Estimated by a model fitted to DFT

Cu on the Hf sublattice and the Ba_Hf substitutional defect on neighbouring sites in monoclinic HfO2 (space group P21/c) was studied in estimated HSE06, where its binding energy with the Fermi level at mid-gap equals 0.19 eV.

A complex of P at a Si site and a Si vacancy in 4H-SiC was studied in surrogate HSE06, where its binding energy (positive if they attract) (P_Si(+1) + v_Si(-2) → P_Si–v_Si(-1)) equals 1.23 eV.